Rough figures, taken from calculations and perturbed at random

hexagonal La2O3 (P-3m1), In_i diffusion, q = +1; approximate DFT-r2SCAN; Em in the (0 0 1) plane: 0.55 eV
rock-salt TaC (Fm-3m), Ta-vacancy-assisted migration of Ta-site Ga; approximate DFT-r2SCAN (remark: The lowest form has the vacancy as far from the guest as the definition allows, so they may repel, and be kept together only by the definition); barrier to long-range migration in three dimensions: 5.01 eV
ZnTe (F-43m), Ga migration by the interstitial mechanism, zinc-blende, charge +1; approximate DFT-r2SCAN; barrier to long-range migration in three dimensions: 1.11 eV